Calculated results with some random noise added

{"formula": "monoclinic zirconium(IV) oxide", "case": "vanadium hopping between interstitial positions, doubly positive, unpaired electrons: 3", "xc": "approximate r²SCAN", "migration energy along [1 0 1] [eV]": 2.69}
{"formula": "diamond-cubic elemental silicon", "case": "Mg hopping between interstitial positions, doubly positive", "xc": "approximate r²SCAN", "migration barrier for 3D diffusion [eV]": 1.13}